Machine-learning estimates, not calculations

crystal	symmetry	system	theory	remark	result
bixbyite In2O3	Ia-3, #206	In-site Ga complexed with In-site Sb	ML-HSE06	-	binding energy (neutral pair from neutral constituents, isolated defects minus complex) 0.07 eV
cubic Sc2O3	Ia-3	I on O's site next to interstitial Ni	ML-HSE06	-	binding energy (I_O (q = +1) + Ni_i (q = +3) → (I_O-Ni_i) (q = +4), isolated defects minus complex) -0.41 eV
h-BN	P63/mmc, #194	B-site Al complexed with B-site Cd	ML-estimated HSE06	shallow levels aren't counted	(+1/0) charge transition level above the VBM 0.79 eV
garnet Y3Al5O12	-	diffusion of O-site Cl via O vacancies, +3 charge state	surrogate HSE06	-	migration barrier 1.89 eV
sapphire (Al2O3)	-	Al-site Hf complexed with O-site Te	ML-HSE06	-	binding energy (Hf_Al (q = +1) + Te_O (q = +4) → (Hf_Al-Te_O) (q = +5), isolated defects minus complex) -0.93 eV
zincblende ZnTe	-	diffusion of Zn-site Ta via Zn vacancies, neutral	ML-r²SCAN	-	migration barrier 1.59 eV
C	Fd-3m, #227	substitutional S atom complexed with a F interstitial	estimated HSE06	shallow levels aren't counted	(+1/0) charge transition level above the VBM 3.38 eV
anatase TiO2	-	diffusion of O-site As via O vacancies, +1 charge state	ML-HSE06	-	migration barrier 2.3 eV
zincblende ZnSe	-	Se-site F complexed with a Cu interstitial	estimated HSE06	-	binding energy (F_Se (q = +1) + Cu_i (q = +1) → (F_Se-Cu_i) (q = +2), isolated defects minus complex) -0.08 eV
4H-SiC	-	Si-site Cl complexed with Si-site vanadium	surrogate HSE06	shallow levels aren't counted	(-1/-2) charge transition level below the CBM 0.28 eV
diamond cubic Si	Fd-3m	Sb on Si's site next to interstitial Na	ML-estimated HSE06	-	binding energy (neutral pair from neutral constituents, isolated defects minus complex) -0.05 eV
molybdenite (MoS2)	P63/mmc, #194	Mo-site Ga complexed with a H interstitial	ML-predicted HSE06	-	binding energy (Ga_Mo (q = -2) + H_i (q = +1) → (Ga_Mo-H_i) (q = -1), isolated defects minus complex) 1.37 eV